formula	method	remark	effective gate work function φm,eff [eV]
Nb3Si on amorphous HfO2	ML-r²SCAN	a learned potential made the glass; this method failed a lab check	3.78
crystalline ZrMg gate on a-HfO2, with 4.5 O/nm² at the interface	ML-r²SCAN	a learned potential made the glass; this method failed a lab check	3.47
crystalline Ta3YN4 gate on a-Al2O3, with 4.5 O/nm² at the interface	ML-r²SCAN	a learned potential made the glass; this method failed a lab check	4.33
NiSc on amorphous Al2O3 with 7 O/nm² between them	ML-r²SCAN	a learned potential made the glass; this method failed a lab check	3.55